Machine-learning estimates for real and hypothetical materials (not first-principles results).

Within ML-r²SCAN, Hf6Rh7Al16 in Aea2, #41 is found to have a B/G of 2.1.

Within ML-r²SCAN, Sc3B4P2N6 in Pbam, #55 is found to have a B/G of 1.6.

Li5LuMo4O16 in I41/a was studied in ML-r²SCAN, where its B/G equals 2.2.

Within ML-r²SCAN, CaLaVO5 in P-1 is found to have a B/G of 2.3.